Output of a DFT surrogate for known or invented materials (not first-principles results):

compound & space group & functional & transverse contraction ratio \\
\hline
DyBeTl & P6_3/mmc & ML-r²SCAN & 0.186 \\
Mg2RhAl3 & R-3m & ML-r²SCAN & 0.234 \\
GdSc3BiPO9 & P2_1 & ML-r²SCAN+U & 0.293 \\
SrZn3 & Pm-3m & ML-r²SCAN & 0.325 \\
Rh2GaSi & P4/mmm & ML-r²SCAN & 0.381 \\
TiFeMnRu & P4mm & ML-r²SCAN & 0.257 \\
NaBrO4 & Pnma & ML-r²SCAN & 0.283 \\
Y3CBi & Pm-3m & ML-r²SCAN+rVV10 & 0.235 \\
WRu2Ir & Pmm2 & ML-r²SCAN & 0.251 \\
Mn2Nb8B9 & Cmmm & ML-r²SCAN & 0.197 \\
MnPt4In3 & Pmmm & ML-r²SCAN & 0.386 \\
TiMoAs2 & P4/mmm & ML-r²SCAN & 0.295 \\
La2GeCl2 & R-3m & ML-r²SCAN+rVV10 & 0.269 \\
Ca2La2Zn3 & R-3m & ML-r²SCAN & 0.254 \\
BaAu2ZnHg & I-4m2 & ML-r²SCAN & 0.407 \\
Rb2Mn3Te4 & Ibam & ML-r²SCAN+rVV10 & 0.273 \\
Sc2CZrSb4 & P2/m & ML-r²SCAN & 0.277 \\
RbBr & Fm-3m & ML-r²SCAN & 0.293 \\
CuNb4O4In4 & F-43m & ML-r²SCAN & 0.339 \\
Hf3CoRuCuZn3 & P-6 & ML-r²SCAN & 0.322 \\
LaY2Al2Pd2Au2 & Pmn2_1 & ML-r²SCAN & 0.356 \\
CsVP2O7 & P21/c & ML-r²SCAN+U & 0.227 \\
VGa2Te3Se & P1 & ML-r²SCAN+rVV10 & 0.252 \\
Ba2Mg12PdPt & P4/mmm & ML-r²SCAN & 0.297 \\